Approximate values from a learned model for possibly hypothetical materials:

When the interface between ZnNi and a-HfO2 is calculated with ML-r2SCAN meta-GGA (remark: a learned potential made the glass), the W_sep (unrelaxed) is 1.3 J/m².
We ran ML-r2SCAN meta-GGA on the interface between crystalline TiNbC2 and a-HfSiO4, with 2 O/nm² at the interface (remark: a learned potential made the glass) and found that its W_sep (unrelaxed) is 2.0 J/m².
We ran ML-r2SCAN meta-GGA on the interface between crystalline Ta3Ni and a-HfSiO4 (remark: a learned potential made the glass) and found that its W_sep (unrelaxed) is 2.5 J/m².
When the interface between crystalline MoZn and a-HfO2 is calculated with ML-r2SCAN meta-GGA (remark: a learned potential made the glass), the W_sep (unrelaxed) is 1.9 J/m².
When the interface between Zr3Mg and a-Al2O3 is calculated with ML-r2SCAN meta-GGA (remark: a learned potential made the glass), the W_sep (unrelaxed) is 2.4 J/m².
When the interface between crystalline Zr3WC4 and a-ZrO2 is calculated with ML-r2SCAN meta-GGA (remark: a learned potential made the glass), the W_sep (unrelaxed) is 2.0 J/m².
When the interface between Ir3Co and a-HfO2 is calculated with ML-r2SCAN meta-GGA (remark: a learned potential made the glass), the W_sep (unrelaxed) is 2.0 J/m².
When W3Mn on amorphous HfO2 is calculated with ML-r2SCAN meta-GGA (remark: a learned potential made the glass), the W_sep (unrelaxed) is 3.0 J/m².
We ran ML-r2SCAN meta-GGA on the interface between crystalline Zr3Sc and a-Al2O3, with 2 O/nm² at the interface (remark: a learned potential made the glass) and found that its W_sep (unrelaxed) is 3.7 J/m².
When Ag3Os on amorphous ZrO2 with 7 O/nm² between them is calculated with ML-r2SCAN meta-GGA (remark: a learned potential made the glass), the W_sep (unrelaxed) is 2.5 J/m².
When the interface between W3Bi and a-HfO2 is calculated with ML-r2SCAN meta-GGA (remark: a learned potential made the glass), the W_sep (unrelaxed) is 0.4 J/m².
When the interface between Hf3Co and a-SiO2 is calculated with ML-r2SCAN meta-GGA (remark: a learned potential made the glass), the W_sep (unrelaxed) is 3.0 J/m².
We ran ML-r2SCAN meta-GGA on the interface between ScTa and a-HfO2, with 4.5 O/nm² at the interface (remark: a learned potential made the glass) and found that its W_sep (unrelaxed) is 3.8 J/m².
We ran ML-r2SCAN meta-GGA on the interface between TaY and a-Al2O3 (remark: a learned potential made the glass) and found that its W_sep (unrelaxed) is 3.5 J/m².
When the interface between largely disordered La3Mg and a-ZrO2, with 4.5 O/nm² at the interface is calculated with ML-r2SCAN meta-GGA (remark: a learned potential made the glass), the W_sep (unrelaxed) is 4.2 J/m².
We ran ML-r2SCAN meta-GGA on Sr3Au on amorphous HfO2 (remark: a learned potential made the glass) and found that its W_sep (unrelaxed) is 2.3 J/m².
We ran ML-r2SCAN meta-GGA on the interface between crystalline PdMo and a-ZrO2 (remark: a learned potential made the glass) and found that its W_sep (unrelaxed) is 2.4 J/m².
We ran ML-r2SCAN meta-GGA on Zn3Cu on amorphous Al2O3 (remark: a learned potential made the glass) and found that its W_sep (unrelaxed) is 0.7 J/m².
When the interface between BiZr and a-HfO2 is calculated with ML-r2SCAN meta-GGA (remark: a learned potential made the glass), the W_sep (unrelaxed) is 1.4 J/m².
When the interface between BeNb and a-Al2O3 is calculated with ML-r2SCAN meta-GGA (remark: a learned potential made the glass), the W_sep (unrelaxed) is 2.7 J/m².
When the interface between Os3Nb and a-Al2O3 is calculated with ML-r2SCAN meta-GGA (remark: a learned potential made the glass), the W_sep (unrelaxed) is 2.3 J/m².
When the interface between Os3Lu and a-ZrO2 is calculated with ML-r2SCAN meta-GGA (remark: a learned potential made the glass), the W_sep (unrelaxed) is 3.6 J/m².
When the interface between crystalline HfTiN2 and a-SiO2 is calculated with ML-r2SCAN meta-GGA (remark: a learned potential made the glass), the W_sep (unrelaxed) is 1.2 J/m².
We ran ML-r2SCAN meta-GGA on the interface between Zn3Hf and a-SiO2 (remark: a learned potential made the glass) and found that its W_sep (unrelaxed) is 0.5 J/m².